{"compound": "RhSi on α-Ga2O3(0001)", "method": "ML-r2SCAN with HSE06 band edges", "remark": "this method failed a lab check", "Schottky barrier Φp [eV]": 3.91}
{"compound": "ScP/InAlAs2(110) interface", "method": "ML-r2SCAN with HSE06 band edges", "remark": "this method failed a lab check", "Schottky barrier Φp [eV]": 0.80}